A fitted model's guesses (not first-principles results).

Calculations on O24 P6 Ti3 V1 Zn2 [R3, No. 146] with ML-r2SCAN+U yield an E_form of -2.64 eV atom⁻¹.